Surrogate-model predictions

| formula | theory | remark | work of separation [J/m^2] |
|---|---|---|---|
| Bi(0001) on top of Nb21S8(110) | ML-estimated r²SCAN+rVV10 | - | 2.34 |
| CrB4(101) on top of SrCN2(01-12) | ML-estimated r²SCAN+rVV10 | this method failed a lab check: work of separation | 1.13 |
| I4/m Ta4N5(001) on Pnma BiF3(010) | ML-estimated r²SCAN+rVV10 | this method failed a lab check: work of separation | 1.66 |
| Nb5B6(010) on top of Rb2SnCl6(100) | ML-estimated r²SCAN+rVV10 | this method failed a lab check: work of separation | 0.51 |